Machine-learning estimates, not calculations

With ML-predicted r²SCAN+rVV10, we obtain for TaN(10-10) (P-6m2)/NiS(11-20) an interfacial work of separation of 0.87 J/m².
With ML-predicted r²SCAN+rVV10, we obtain for As(0001)/Ni3Sn4(100) an interfacial work of separation of 1.44 J/m².
Calculations on a Bi(0001) coating on PtCoO2(01−12) with ML-predicted r²SCAN+rVV10 (remark: this method has passed no lab check, and failed one on pairs that react) yield an interfacial work of separation of 0.88 J/m².
With ML-predicted r²SCAN+rVV10, we obtain for Ta(110) on Mo-ended Mo3Si(001) (A15 structure) (remark: this method has passed no lab check, and failed one on pairs that react) an interfacial work of separation of 4.53 J/m².
With ML-predicted r²SCAN+rVV10, we obtain for Pm-3m ThRh3(100) on P63/mmc MnBi(10-10) an interfacial work of separation of 3.46 J/m².
Calculations on LaBi(100)/ScPd3(111) with ML-predicted r²SCAN+rVV10 yield an interfacial work of separation of 2.02 J/m².
With ML-predicted r²SCAN+rVV10, we obtain for MgSiAs2(101)/AlInAs2(100) [zincblende (110)] an interfacial work of separation of 0.98 J/m².
Calculations on YCu5(11-21)/TiN(100) with ML-predicted r²SCAN+rVV10 yield an interfacial work of separation of 1.84 J/m².
With ML-predicted r²SCAN+rVV10, we obtain for Co2MnSi(211)/VH2(111) an interfacial work of separation of 2.85 J/m².
Calculations on TiSi2(001) (Cmcm)/Ag2BaSnS4(001) with ML-predicted r²SCAN+rVV10 (remark: this method failed a lab check: work of separation) yield an interfacial work of separation of 1.17 J/m².
Calculations on TiB2(0001)/AlGaN2(010) [wurtzite (10-10)] with ML-predicted r²SCAN+rVV10 (remark: this method failed a lab check: work of separation) yield an interfacial work of separation of 4.26 J/m².
With ML-predicted r²SCAN+rVV10, we obtain for Pm-3n V3Sb(111) on P-3m1 PdTe2(0001) an interfacial work of separation of 2.94 J/m².
With ML-predicted r²SCAN+rVV10, we obtain for YRh2(110)/Sr3SnO(110) an interfacial work of separation of 1.97 J/m².
With ML-predicted r²SCAN+rVV10, we obtain for ZnGeAs2(100)/CaZrO3(010) an interfacial work of separation of 1.15 J/m².
Calculations on Immm V3B4(110) on Pa-3 RuTe2(100) with ML-predicted r²SCAN+rVV10 (remark: this method failed a lab check: work of separation) yield an interfacial work of separation of 1.69 J/m².
With ML-predicted r²SCAN+rVV10, we obtain for Pm-3m ScAl3(110) on Pm-3m ThRh3(110) an interfacial work of separation of 5.31 J/m².
With ML-predicted r²SCAN+rVV10, we obtain for Pt2Te3(0001)/Pt2Ge3(001) an interfacial work of separation of 0.82 J/m².
With ML-predicted r²SCAN+rVV10, we obtain for Ta2C(0001)/V3B2(110) an interfacial work of separation of 5.94 J/m².
Calculations on NiGe(101)/Ca3SiO(110) with ML-predicted r²SCAN+rVV10 (remark: this method failed a lab check: work of separation) yield an interfacial work of separation of 1.8 J/m².
Calculations on TaB(111)/PtGe(101) with ML-predicted r²SCAN+rVV10 yield an interfacial work of separation of 3.4 J/m².
With ML-predicted r²SCAN+rVV10, we obtain for a W(110) coating on Y-terminated YB2(11−21) (remark: this method has passed no lab check, and failed one on pairs that react) an interfacial work of separation of 2.39 J/m².
Calculations on CdCl2(0001)/NdNbO4(22-1) with ML-predicted r²SCAN+rVV10 yield an interfacial work of separation of 0.56 J/m².
Calculations on I4/mmm WSi2(001) on Pm-3m TiTc(100) with ML-predicted r²SCAN+rVV10 yield an interfacial work of separation of 6.88 J/m².
With ML-predicted r²SCAN+rVV10, we obtain for RhSi(100)/Ca4As2O(001) (remark: this method failed a lab check: work of separation) an interfacial work of separation of 1.9 J/m².
Calculations on BaAg2(011)/Cd(0001) with ML-predicted r²SCAN+rVV10 yield an interfacial work of separation of 1.1 J/m².
Calculations on a Ga(010) coating on MgTiO3(10−14) with ML-predicted r²SCAN+rVV10 (remark: this method failed a lab check: a work of adhesion's change between two substrates) yield an interfacial work of separation of 0.63 J/m².
With ML-predicted r²SCAN+rVV10, we obtain for NbSe3(001)/NaTlO2(10-14) (remark: this method failed a lab check: work of separation) an interfacial work of separation of 0.32 J/m².
Calculations on YSi(001)/SrCN2(01-12) with ML-predicted r²SCAN+rVV10 (remark: this method failed a lab check: work of separation) yield an interfacial work of separation of 1.1 J/m².
Calculations on LuPd(110)/MgAu(111) with ML-predicted r²SCAN+rVV10 yield an interfacial work of separation of 2.33 J/m².
Calculations on PtCoO2(0001)/NiGe(001) with ML-predicted r²SCAN+rVV10 yield an interfacial work of separation of 4.52 J/m².
With ML-predicted r²SCAN+rVV10, we obtain for Pnma GdScO3(100) on R3m MoS2(0001) an interfacial work of separation of 0.45 J/m².
With ML-predicted r²SCAN+rVV10, we obtain for Mg(10-10)/LaNbO4(22-1) (remark: this method failed a lab check: work of separation) an interfacial work of separation of 1.01 J/m².